Q: What does ML-r2SCAN+rVV10 give for SrScZnIr$_2$O$_8$ [Imma, orthorhombic]?
A: The modulus of elasticity is 180 GPa.

Task: estimate the ML-r2SCAN result for Cs3As5O9 [P31m].
Answer: modulus of elasticity 23.0 GPa